Task: estimate the ML-r2SCAN result for rhombohedral La₂Pd₆Sn [R3̄m].
Answer: reflectivity at 450 nm 49 %

Task: estimate the ML-r2SCAN result for orthorhombic Ce₂RhSn₃ [Fmm2].
Answer: reflectivity at 450 nm 46 %

Task: estimate the ML-r2SCAN result for tetragonal ScGa₆Al [P4/mmm].
Answer: reflectivity at 450 nm 79 %

Task: estimate the ML-r2SCAN result for orthorhombic Ba₆Ca₂₃Sn [Pbca].
Answer: reflectivity at 450 nm 57 %

Task: estimate the ML-r2SCAN result for orthorhombic Y₂PdSi₃ [Fmmm].
Answer: reflectivity at 450 nm 44 %

Q: What does ML-r2SCAN give for rhombohedral BaSrGa₄Ru₂ [R3̄m]?
A: The reflectivity at 450 nm is 44 %.

Task: estimate the ML-r2SCAN result for Mn4Ag7Hg2Pd8Rh [P4mm].
Answer: reflectivity at 450 nm 54 %

Q: What does ML-r2SCAN give for orthorhombic Zr₂CuZn₅ [Cmcm]?
A: The reflectivity at 450 nm is 46 %.

Q: What does ML-r2SCAN give for HfTiAu [P21/m]?
A: The reflectivity at 450 nm is 54 %.

Q: What does ML-r2SCAN give for monoclinic Ca₂Pt₂Sn₃ [C2/m]?
A: The reflectivity at 450 nm is 51 %.

Task: estimate the ML-r2SCAN+U result for cubic EuSr₃Ir₄O₁₂ [Im3̄].
Answer: reflectivity at 450 nm 22 %

Q: What does ML-r2SCAN give for hexagonal CaCu₄Rh₆ [P6̄m2]?
A: The reflectivity at 450 nm is 63 %.

Task: estimate the ML-r2SCAN result for orthorhombic ScIr₅ [Cmmm].
Answer: reflectivity at 450 nm 64 %

Q: What does ML-r2SCAN+U+rVV10 give for rhombohedral MnTeS₂ [R3̄m]?
A: The reflectivity at 450 nm is 45 %.

Q: What does ML-r2SCAN give for orthorhombic MoInGe [Fdd2]?
A: The reflectivity at 450 nm is 48 %.

Task: estimate the ML-r2SCAN result for orthorhombic Pr₄Mn₃Ga₈Pd₈ [Fmm2].
Answer: reflectivity at 450 nm 47 %